Note: every value here is a machine-learned estimate of the named method's result; none was calculated or measured. Some random noise has been added.

Note on Ni(111) on MgGa2O4(001) (spinel type) with O at 13.0 atoms per nm² between them (remark: not checked against measurements): relaxed work of separation with ML-predicted r²SCAN is 0.0 J/m2.
In this work, the relaxed interfacial work of separation for the Cu(111)/HfO2(111) (baddeleyite structure) interface after the addition of Mn impurities at 1.2e15 cm⁻² (remark: not checked against measurements) at the ML-predicted r²SCAN level is about 1.89 J/m2.
For a system consisting of the interface between Au(111) and Pd-ended PdCoO2(0001) (delafossite type) containing an amount of N equivalent to 0.71 ML (remark: not checked against measurements), the ML-predicted r²SCAN relaxed film-substrate work of separation is 0.3 J/m2.
With the ML-predicted r2SCAN+rVV10 functional, the relaxed film-substrate work of separation for the Sn(100)/Li3PO4(110) (lithiophosphate type) junction incorporating Cl at an areal density of 11.3 nm^-2 (remark: this method failed a lab check: a work of adhesion's change between two substrates) works out to about 0.28 J/m2.
